Machine-learning estimates, not calculations

{"compound": "SiC(111)B (F4̄3m) on a SrMg₂N₂(0001) substrate", "method": "ML-predicted r2SCAN+rVV10", "work of interfacial separation [J/m^2]": 2.75}
{"compound": "PdHg(110) on a WC(112̄0) substrate", "method": "ML-predicted r2SCAN+rVV10", "work of interfacial separation [J/m^2]": 2.64}
{"compound": "Pm-3m YbHg(100) on Pnma Pd3B(001)", "method": "ML-predicted r2SCAN+rVV10", "work of interfacial separation [J/m^2]": 3.04}
{"compound": "BaMg₂Bi₂(101̄1) on a ZnCl₂(100) substrate", "method": "ML-predicted r2SCAN+rVV10", "work of interfacial separation [J/m^2]": 0.81}
{"compound": "Fddd TiSi2(001) on Pnma TiSi(001)", "method": "ML-predicted r2SCAN+rVV10", "work of interfacial separation [J/m^2]": 2.78}
{"compound": "Pd(111) on an Y₂C(0001) substrate", "method": "ML-predicted r2SCAN+rVV10", "work of interfacial separation [J/m^2]": 4.35}
{"compound": "Li₂CN₂(101) on a ScVO₄(110) substrate", "method": "ML-predicted r2SCAN+rVV10", "work of interfacial separation [J/m^2]": 0.55}
{"compound": "Pm-3n Nb3Te(111) on Fm-3m CdF2(111)", "method": "ML-predicted r2SCAN+rVV10", "remark": "this method failed a lab check: work of separation", "work of interfacial separation [J/m^2]": 1.7}
{"compound": "Nb₅Te₄(100) on a SiTe₂(101̄0) substrate", "method": "ML-predicted r2SCAN+rVV10", "work of interfacial separation [J/m^2]": 0.74}
{"compound": "Fm-3m Yb(100) on I-42m Cu2CdSnS4(001)", "method": "ML-predicted r2SCAN+rVV10", "remark": "this method failed a lab check: work of separation", "work of interfacial separation [J/m^2]": 3.38}
{"compound": "PtSe₂(0001) on an IrO₂(101) substrate", "method": "ML-predicted r2SCAN+rVV10", "work of interfacial separation [J/m^2]": 0.65}
{"compound": "YCu₅(101̄0) on a V(100) substrate", "method": "ML-predicted r2SCAN+rVV10", "work of interfacial separation [J/m^2]": 3.36}
{"compound": "TiAl(110) on a Co₃O₄(100) substrate", "method": "ML-predicted r2SCAN+rVV10", "remark": "this method failed a lab check: work of separation", "work of interfacial separation [J/m^2]": 5.87}
{"compound": "P63/mmc TiSe(10-10) on I41/amd Sn(101)", "method": "ML-predicted r2SCAN+rVV10", "work of interfacial separation [J/m^2]": 0.91}
{"compound": "PtCoO₂(112̄0) on a TaS₂(0001) substrate", "method": "ML-predicted r2SCAN+rVV10", "work of interfacial separation [J/m^2]": 1.32}
{"compound": "RbNdS₂(101̄4) on a SrAgP(101̄4) substrate", "method": "ML-predicted r2SCAN+rVV10", "work of interfacial separation [J/m^2]": 0.78}